Sr2H6BaS8O4 [C2/c], neutral H vacancy, H-rich
functional: ML-r2SCAN+rVV10
unrelaxed formation energy: 2.53 eV

CaRu2P2 [I4/mmm], neutral P vacancy, P-rich
functional: ML-r2SCAN meta-GGA
unrelaxed formation energy: 4.33 eV

hexagonal Sc2Os3Ir [P6_3/mmc, #194], neutral Ir-site vacancy, under iridium-rich conditions
functional: ML-r2SCAN meta-GGA
unrelaxed formation energy: 3.13 eV

orthorhombic YRe4Sn2 [Pnnm, #58], neutral Y-site vacancy, under yttrium-rich conditions
functional: ML-r2SCAN meta-GGA
unrelaxed formation energy: 4.19 eV